- MgCoAlO4 [P4122, #91]: ML-r²SCAN+U and HSE06 static dielectric constant 8
- CoCa2F6 [P42/mnm, #136]: ML-r²SCAN+U and HSE06 static dielectric constant 6.2
- Li2GeSe3 [Cmc21, #36]: ML-r2SCAN static dielectric constant 8
- Ge2As2S7 [Pc, #7]: ML-r2SCAN static dielectric constant 7
- Al10Se6S9 [I4/mmm]: ML-PBEsol+U static dielectric constant 13
- CsAsP2Se7 [C2]: ML-r²SCAN and r²SCAN+rVV10 static dielectric constant 13
- BaSr3Ga8O16 [P21, #4]: ML-r2SCAN static dielectric constant 11
- MgB4Te7 [P1, #1]: ML-HSEsol static dielectric constant 10
- Ba3SrBr8 [I4/mmm, #139]: ML-r²SCAN and r²SCAN+rVV10 static dielectric constant 7
- Bi3RuO7 [Pm, #6]: ML-r²SCAN+U and HSE06 static dielectric constant 50
- NH4CsAsO3F·H2O [Pc, #7]: ML-r²SCAN and r²SCAN+rVV10 static dielectric constant 5.9
- C6Si4Cu2N2S2 [Ama2, #40]: ML-r²SCAN and r²SCAN+rVV10 static dielectric constant 8
- Ba2Ca2Bi2S [I4/mmm]: ML-r²SCAN and r²SCAN+rVV10 static dielectric constant 25
- InGaS3 [P61, #169]: ML-r²SCANh static dielectric constant 9
- La2SrO4 [P42/ncm, #138]: ML-r2SCAN static dielectric constant 21
- Dy5Al3O12 [Ia-3d]: ML-r²SCAN and HSE06 static dielectric constant 13
- TiTeO4 [C2/m]: ML-r²SCAN+U and HSE06 static dielectric constant 43
- C8H16N4O2 [P21/c]: ML-r2SCAN static dielectric constant 3.8
- ZnSc3ErLu4TiO15 [C2, #5]: ML-r2SCAN static dielectric constant 19
- Ba2Gd2Sc3Ga2ClO12 [P21/m, #11]: ML-r²SCAN and HSE06 static dielectric constant 19
- SrNa2F8 [C2/c, #15]: ML-r2SCAN static dielectric constant 9
- Cs2In2As3 [C2/m, #12]: ML-r²SCAN and HSE06 static dielectric constant 13
- Li3Pr3W2O12 [Ia-3d]: ML-r2SCAN static dielectric constant 18
- K6Tl2H10S5 [R3c, #161]: ML-r²SCAN+U+rVV10 and HSE06 static dielectric constant 8